compound & theory & remark & work of separation per unit area [J m⁻²] \\
\hline
Pbca zinc monoarsenide (001) on a Pnma calcium stannate (010) substrate & ML-r2SCAN+rVV10 & this method failed a lab check & 1.1 \\
I41md tantalum phosphide (103) on an I-42d CaGeN2(001) substrate & ML-r2SCAN+rVV10 & this method failed a lab check & 2.3 \\
Pm-3m MgAg(111) on a Fm-3m strontium chloride (111) substrate & ML-r2SCAN+rVV10 & this method failed a lab check & 0.4 \\
I4/m digallium pentatelluride (121) on a Cmcm La3TaO7(100) substrate, lattice match 3 & ML-r2SCAN+rVV10 & this method failed a lab check & 0.8 \\
P-3m1 platinum diselenide (0001) on a C2/m barium bismuthate (111) substrate & ML-r2SCAN+rVV10 & this method failed a lab check & 0.5 \\
Fd-3m YNi2(110) on a Pm-3m cesium bromide (110) substrate & ML-r2SCAN+rVV10 & this method failed a lab check & 0.7 \\
F-43m gallium phosphide (110) on a P63/mmc ruthenium(10-10) substrate & ML-r2SCAN+rVV10 & this method failed a lab check & 3.3 \\
P-3m1 ZrTe2(0001) on P63/mcm Hf5Si3(0001), fit 2 & ML-r2SCAN+rVV10 & this method failed a lab check & 1.7 \\
Pm-3m MgPd(110) on a Pmmn copper monotelluride (001) substrate & ML-r2SCAN+rVV10 & this method failed a lab check & 0.9 \\
Pa-3 palladium diarsenide (110) on an I-42d zinc germanium arsenide (110) substrate & ML-r2SCAN+rVV10 & this method failed a lab check & 1.3 \\
Pnma trinickel boride (011) on a Fm-3m lanthanum(110) substrate & ML-r2SCAN+rVV10 & this method failed a lab check & 3.7 \\
Fm-3m barium oxide (100) on a P6/mmm NdGa2(10-11) substrate & ML-r2SCAN+rVV10 & this method failed a lab check & 0.9 \\
Fd-3m zinc chromite (111) on a Pnma SrCaGe(001) substrate & ML-r2SCAN+rVV10 & this method failed a lab check & 2.2 \\
Fm-3m lithium bromide (100) on a Pnma calcium manganite (010) substrate & ML-r2SCAN+rVV10 & this method failed a lab check & 1.2 \\
Fm-3m ThN(110) on Fd-3m C(100), fit 4 & ML-r2SCAN+rVV10 & this method failed a lab check & 3.9 \\
P63/mmc ruthenium(0001) on a P63/mmc boron nitride (0001) substrate & ML-r2SCAN+rVV10 & this method failed a lab check & 0.6 \\
Fd-3m carbon(100) on an I-42d zinc germanium phosphide (100) substrate & ML-r2SCAN+rVV10 & this method failed a lab check & 3.1 \\
Fm-3m strontium fluoride (110) on a Pbam red lead (100) substrate & ML-r2SCAN+rVV10 & this method failed a lab check & 0.5 \\
Pm-3m ZrRu(100) on P3221 SiO2(10-10), fit 2 & ML-r2SCAN+rVV10 & this method failed a lab check & 3.4 \\
P63/mmc vanadium aluminum carbide (0001) on a C2/c zinc metasilicate (100) substrate & ML-r2SCAN+rVV10 & this method failed a lab check & 2.2 \\
Fm-3m palladium(110) on an I4/mmm La2BiO2(103) substrate & ML-r2SCAN+rVV10 & this method failed a lab check & 2.2 \\
Cmcm NbB(010) on Pm-3m LaMg(100), fit 2 & ML-r2SCAN+rVV10 & this method failed a lab check & 2.8 \\
Fd-3m gadolinium titanate (110) on a Fd-3m silicon(100) substrate & ML-r2SCAN+rVV10 & this method failed a lab check & 1.2 \\
I4/mmm calcium peroxide (001) on a Fm-3m copper(111) substrate, lattice match 3 & ML-r2SCAN+rVV10 & this method failed a lab check & 2.4 \\